Estimates for ideal, clean interfaces

Pm-3m NbIr3(100) on P-3m1 CaI2(0001)
functional: ML-predicted r²SCAN+rVV10
remark: this method failed a lab check: work of separation
work of separation W_sep: 0.5 J/m²